# Neural-network predictions for real and hypothetical materials (not calculations)

## Ba2Ga2Sn [No. 65]
ML-r²SCAN results
lowest plasmon energy ħω_pl: 10.3 eV

## Ba4Ga12Ir [No. 229]
ML-r²SCAN results
lowest plasmon energy ħω_pl: 11.9 eV